Machine-learning estimates, not calculations

estimated r²SCAN+rVV10 run on Fd-3m PrMg2(110) on Fm-3m TiN(100) finished: separation work = 1.72 J/m2
estimated r²SCAN+rVV10 run on hexagonal Nb2AlC(0001) on an orthorhombic Sr2Ge(010) substrate (remark: this method failed a lab check: work of separation) finished: separation work = 2.2 J/m2
estimated r²SCAN+rVV10 run on Pm-3n W(100) on Pm-3n Mo3Ge(111) finished: separation work = 5.52 J/m2
estimated r²SCAN+rVV10 run on tetragonal Nb3Si2(100) on an orthorhombic ScSi(010) substrate finished: separation work = 3.04 J/m2
estimated r²SCAN+rVV10 run on cubic BaMoO3(111) on a tetragonal Ti3Ge(101) substrate finished: separation work = 3 J/m2
estimated r²SCAN+rVV10 run on cubic SrHg(111) on a tetragonal MnPt(101) substrate finished: separation work = 2.13 J/m2
estimated r²SCAN+rVV10 run on cubic CoGa(111) on a tetragonal CoSn2(110) substrate finished: separation work = 2.77 J/m2
estimated r²SCAN+rVV10 run on cubic ScAl3(110) on a tetragonal BaZrN2(001) substrate (remark: this method failed a lab check: work of separation) finished: separation work = 0.83 J/m2